According to ML-r2SCAN, Cu2NiIn (Pmmn) has an ε′(633 nm) of -6.5. According to ML-r2SCAN, Li$_3$CaSnAs$_2$Pt$_3$ (Cm) has an ε′(633 nm) of 2.2. At the ML-r2SCAN level, Sc$_3$Ni$_2$Zn$_9$ (Immm) shows an ε′(633 nm) of -8.1. According to ML-r2SCAN, Ag$_2$Zn$_4$Si (C2/m) has an ε′(633 nm) of -12.6. At the ML-r²SCAN+rVV10 level, SrYbBi$_2$ (P-3m1) shows an ε′(633 nm) of 1.6. At the ML-r2SCAN level, Mg4Zr4Ru4PtRh3 (F-43m) shows an ε′(633 nm) of -0.6. According to ML-r2SCAN, Ti$_{10}$Ga$_3$AsP$_2$ (C2/c) has an ε′(633 nm) of 1.4. According to ML-r2SCAN, Th$_4$SiN$_2$ (Cmcm) has an ε′(633 nm) of -4.2. At the ML-r2SCAN level, Ca$_3$Ni$_6$RhB$_2$ (R-3m) shows an ε′(633 nm) of -5.5. According to ML-r2SCAN, Mg$_2$In$_3$Sb$_2$Au$_{13}$ (Pmn2$_1$) has an ε′(633 nm) of -17.4. According to ML-r2SCAN, Ba3V2Sn9 (Immm) has an ε′(633 nm) of 2.3. At the ML-r2SCAN level, LiTi$_2$Ir$_3$ (P-3m1) shows an ε′(633 nm) of 11.1. According to ML-r2SCAN, Zr$_{10}$Bi$_7$ (P-31m) has an ε′(633 nm) of 1.3. At the ML-r2SCAN level, Si3In4 (P6/mmm) shows an ε′(633 nm) of -21.7. According to ML-r2SCAN, V$_{10}$Cr$_2$Ir$_3$Pt$_{15}$ (P4mm) has an ε′(633 nm) of -0.1. At the ML-r2SCAN level, Sr$_2$Pd$_2$As (Fdd2) shows an ε′(633 nm) of 3.1. At the ML-r2SCAN level, Au$_5$(SeO$_4$)F$_2$ (Amm2) shows an ε′(633 nm) of 4.4. At the ML-r2SCAN level, Y$_2$CrZnC (P4/mmm) shows an ε′(633 nm) of 5.4. At the ML-r2SCAN level, Hf$_2$RhZn (P4$_2$/mmc) shows an ε′(633 nm) of -3.3. At the ML-r2SCAN level, WIr$_5$Ga$_4$ (P4/mmm) shows an ε′(633 nm) of -1.2. According to ML-r2SCAN, SrRh$_4$Si$_3$ (P4/mmm) has an ε′(633 nm) of 0.3. According to ML-r2SCAN, RhCuGa$_2$ (P4/mmm) has an ε′(633 nm) of -4.2. At the ML-r2SCAN level, Y$_3$Pd$_7$ (C2/m) shows an ε′(633 nm) of 6.3. According to ML-r2SCAN, Nb6Ru2Ga (C2/m) has an ε′(633 nm) of -3.8.